Learned estimates of DFT results.

When ZnAsSe (space group Pnma) (at 300 K) is calculated with ML-r²SCAN+rVV10, the lattice thermal conductivity κ_pure of isotopically pure material is 8.1 W/m-K.
We ran ML-r²SCAN+rVV10 on RhBr4 (space group C2/m) (at 300 K) and found that its lattice thermal conductivity κ_pure of isotopically pure material is 2.44 W/m-K.
When Na₃AgSn₆S₈ (sodium silver tin sulfide) (space group R3̄m) (absolute temperature 300 K) is calculated with ML-r²SCAN+rVV10, the lattice thermal conductivity κ_pure of isotopically pure material is 0.78 W/m-K.
We ran ML-r2SCAN on Ga4SiO8 (space group C2/m) (temperature: 300) and found that its r2SCAN-BTE orientationally averaged lattice thermal conductivity at 300 K in the isotopically pure limit is 12.1 W/m-K.
We ran ML-r²SCAN+rVV10 on Ba15Sr3LiSiS20 (space group P2/m) (at 300 K) and found that its lattice thermal conductivity κ_pure of isotopically pure material is 1.99 W/m-K.
We ran ML-r2SCAN on KLiZn₂O₃ (potassium lithium zinc oxide) (space group P4₂/mnm) (temperature: 300) and found that its r2SCAN-BTE orientationally averaged lattice thermal conductivity at 300 K in the isotopically pure limit is 4.1 W/m-K.
When cesium trivanadate (space group P2₁/m) (temperature: 300) is calculated with ML-r²SCAN+rVV10, the r2SCAN-BTE orientationally averaged lattice thermal conductivity at 300 K in the isotopically pure limit is 1.71 W/m-K.
We ran ML-r²SCAN+rVV10 on La₃Dy₂Ag₅Te₁₀ (lanthanum dysprosium silver telluride) (space group I4̄) (absolute temperature 300 K) and found that its lattice thermal conductivity κ_pure of isotopically pure material is 0.49 W/m-K.
When Cu2 Ge3 O8 (space group C2/m) (absolute temperature 300 K) is calculated with ML-r²SCAN+U, the lattice thermal conductivity κ_pure of isotopically pure material is 11.6 W/m-K.
We ran ML-r²SCAN+rVV10 on Sb2Se2S (space group Pnma) (at 300 K) and found that its lattice thermal conductivity κ_pure of isotopically pure material is 1.13 W/m-K.
We ran ML-r2SCAN on C₁₆H₁₂O₂S (space group P1̄) (temperature: 300) and found that its r2SCAN-BTE orientationally averaged lattice thermal conductivity at 300 K in the isotopically pure limit is 1.59 W/m-K.
When Ag2 Cs2 Hg2 Rb2 Te9 (space group C2/m) (absolute temperature 300 K) is calculated with ML-r²SCAN+rVV10, the lattice thermal conductivity κ_pure of isotopically pure material is 0.287 W/m-K.